Approximate values from a learned model for known or invented materials.

* Sr9Al5Zn6Sn [Ima2]: ML-r²SCAN resistivity at 300 K 95 μΩ cm
* CoMnAs4O12 [P1]: ML-r2SCAN+U hole mass 16.8 m_e
* half-Heusler TaRuSb, (1 1 0) surface, from the bulk band edges: ML-HSE06 ionization potential 4.59 eV
* BaCa5Te6 [C2/m]: ML-HSE06 estimated band gap 2.26 eV
* NaBa4Al2La8O18Br3 [P42nm], (100) surface: ML-r²SCAN surface energy 0.89 J/m2
* NiPd2Sn6 [Immm], (101) surface: ML-r²SCAN adsorption energy of NH3 by r2SCAN -0.70 eV
* Mn4Ge3PbO16 [P1]: ML-r²SCAN shear modulus 74 GPa
* amorphous Si72B24Al4 oxide: ML-r2SCAN with HSE06's shift (remark: a learned potential made the glass; this method failed a lab check) estimated Tauc gap 8.04 eV
* Ag(001)/VSi2(11−21) interface: ML-r2SCAN+rVV10 (remark: this method failed a lab check) work of separation 2.04 J/m²
* Ba3SbAs [P-3m1]: ML-r2SCAN+rVV10 mean lattice thermal conductivity with one isotope of each element at 300 K by the Boltzmann equation in r2SCAN 0.98 W/(m K)
* amorphous (La2O3)0.739(ZrO2)0.261: ML-r2SCAN+rVV10 (remark: a learned potential made the glass) density 6.12 g/cm³
* GaAs/In0.125Al0.875As0.375Sb0.625 heterostructure, strained to In0.375Ga0.625As (001): ML-HSE06 + spin-orbit coupling (remark: this method failed a lab check) electron barrier from the first layer into the second 0.49 eV
* amorphous 67.5SiO2·32.5Nb2O5: ML-r²SCAN (remark: a learned potential made the glass) static dielectric constant 9.4
* amorphous SiO2/HfO2 gate stack with 75% Na–25% Hg oxide dipole layer: ML-r²SCAN (remark: a learned potential made the glass; this method failed a lab check; the HfO2 is largely crystalline) threshold shift -1.532 V
* Rh3Se8 [R-3]: ML-r2SCAN+rVV10 shear modulus 57 GPa
* Ru/ZnSe(110) Schottky junction: ML-r²SCAN interface energy 1.88 J/m²